Rough figures, taken from calculations and perturbed at random

| formula | symmetry | system | theory | remark | result |
|---|---|---|---|---|---|
| HfSiO4 | I41/amd | Si on Hf's site next to a vacancy of Hf | approximate HSE06 | the host may rearrange around Si_Hf–v_Hf(+3); the host may rearrange around Si_Hf–v_Hf(+2) | transition level above valence band (+3/+2) 0.43 eV |
| 4H-SiC | - | B_Si-Mg_Si complex | approximate HSE06 | B_Si–Mg_Si can rearrange into a lower defect | ε(0/-1) referenced to the valence band edge 0.4 eV |